1. Ta₂NbB₄ [Pm-3m], (2 2 1) surface plane: ML-RPBE DFT-RPBE CO adsorption energy -1.48 eV
2. NaRhIn [P4/nmm], (110) surface: ML-RPBE DFT-RPBE COOH adsorption energy -1.15 eV
3. Sc7BO12 [R-3], (02-21) surface: ML-BEEF-vdW, on RPBE's structures adsorption energy ΔE_ads of OH calculated with the BEEF-vdW functional 0.22 eV
4. Lu₈Se₃S₈O [I-4], (1 0 0) surface plane: an ML model of the study of adsorption in HSE06 (starting from r²SCAN's structures) energy of sulfur adsorption with the Heyd–Scuseria–Ernzerhof (HSE06) functional -0.39 eV